Estimates, from a fitted model

# ML-estimated fundamental gap [eV]; ML-estimated fusion temperature [K]; ML-estimated ΔH_f [eV/atom]; ML-estimated atomic volume [Å³]; ML-estimated polycrystalline bulk modulus [GPa]
Cu0.15Bi1.5Sb0.5Se3 | 0.70 920 -0.30 28 37
Cd6Ga2Se11Sn | 1.76 1193 -0.66 27 38
Cu3Mo2SeO11 | 2.27 1125 -1.38 12.8 66
Gd0.94Yb0.06VO4 (gadolinium ytterbium vanadium oxide) | 3.77 1992 -3.16 13.7 130
Mn3Nb2O8 (manganese niobium oxide) | 2.70 1733 -2.54 11.6 150
Mg0.16Ga1.84O3 (magnesium gallium oxide) | 5.11 1847 -2.32 10.5 190
BaCu2Ge0.62Sn0.38Se4 | 1.69 1136 -0.84 25 46
PBiSe2O8 | 3.85 927 -1.45 13.9 44